Surrogate-model predictions (not calculations).

amorphous Se₀.₄As₀.₂₅S₀.₁₆Ga₀.₁Si₀.₀₉ by ML-r2SCAN+D3 (remark: a learned potential made the glass) -> predicted bandgap energy with band tails omitted 1.80 eV
amorphous Ge34Si21Se33S12 by ML-r2SCAN+D3 (remark: a learned potential made the glass) -> predicted bandgap energy with band tails omitted 1.52 eV
amorphous Ge36Se49Te15 by ML-hybrid DFT (HSE06) (remark: a learned potential made the glass) -> predicted bandgap energy with band tails omitted 1.78 eV
amorphous La51Ti35Si14 oxide by ML-DFT (r2SCAN) (remark: a learned potential made the glass) -> predicted Eg including tail states 3.62 eV
amorphous Si43Mg30Al27 oxide by ML-DFT (r2SCAN) (remark: a learned potential made the glass) -> predicted Eg including tail states 4.27 eV
amorphous Sb₀.₆₇Si₀.₃₃ by ML-hybrid DFT (HSE06) (remark: a learned potential made the glass) -> predicted bandgap energy with band tails omitted 1.37 eV
amorphous Te₀.₅₁P₀.₃₄Ge₀.₁Si₀.₀₅ by ML-r2SCAN+D3 (remark: a learned potential made the glass) -> predicted bandgap energy with band tails omitted 1.00 eV
amorphous Si₀.₄₉Sr₀.₂₈Mg₀.₂₃Ox by ML-DFT (r2SCAN) (remark: a learned potential made the glass) -> predicted Eg including tail states 4.30 eV
amorphous Se₀.₅₅Ge₀.₂₅Ga₀.₂ by ML-r2SCAN+D3 (remark: a learned potential made the glass) -> predicted bandgap energy with band tails omitted 1.76 eV
amorphous Te₀.₄₄Se₀.₃₄Ge₀.₁₁Ga₀.₁₁ by ML-r2SCAN+D3 (remark: a learned potential made the glass) -> predicted bandgap energy with band tails omitted 1.12 eV
amorphous Al₀.₃₇Si₀.₂₇Ta₀.₂₃Sc₀.₁₃Ox by ML-hybrid DFT (HSE06) (remark: a learned potential made the glass) -> predicted Eg including tail states 5.14 eV
amorphous Si₀.₇₂La₀.₂₈Ox by ML-DFT (r2SCAN) (remark: a learned potential made the glass) -> predicted Eg including tail states 4.53 eV